monoclinic InIrSe3 (C2) was studied in ML-r2SCAN+rVV10 shifted to the HSE06 gap, where its estimated E_onset − E_g equals 0.39 eV.
Within ML-r2SCAN shifted to the HSE06 gap, BiAuO3 (Cmcm) is found to have an estimated E_onset − E_g of 0.73 eV.